Estimates, from a fitted model

For each compound: ML-estimated linear thermal expansion coefficient [ppm/°C]; ML-estimated formation enthalpy [eV/atom]
K8TiSb4 is 32 -0.58
BaSnH2O3 is 15 -1.77
Mn0.95Cu0.05SeO3 is 13 -1.43
Hf0.7Ta0.3C0.94 is 7.2 -1.04
LiLuW2O8 is 10 -2.67
Na8Zn2FeGe2O11 is 16 -1.90
Na5TlS4 is 30 -0.99
LaMn0.05Fe0.95O3 is 10 -2.87
Ti2N2O is 7.2 -2.05
barium perrhenate is 20 -2.05
Nb0.2V0.8B1.99 is 6.8 -0.70
K6ZnO4 is 26 -1.46
AlInO3 is 6.6 -2.68
Y2Ca3CdC2O11 is 10 -2.85
KGdCu6W5S20 is 13 -0.74
LaCoGa5 is 14 -0.46
In2SiO5 is 7.3 -2.38
Ba0.08Pr0.92 is 13 -0.05
Sr4YFe3O10 is 10 -2.72
SrSi1.98Ga0.02 is 14 -0.40
Cr0.9Fe0.1 is 9 0.07
Li4LaLuP2O10 is 12 -3.08
Ag2MgC is 16 0.20
KYb0.6La0.4W2O8 is 10 -2.77
platinum carbide is 9 0.29
TiSnAu2 is 16 -0.37
Ce2AsCl3 is 17 -2.36
ScCrCoO4 is 7.5 -2.66
Ir0.3Pt0.7 is 8.0 0.07
YCrAu8 is 16 -0.25
P2Pt4C3O13 is 15 -1.31
Ni4InB3O10 is 10 -1.93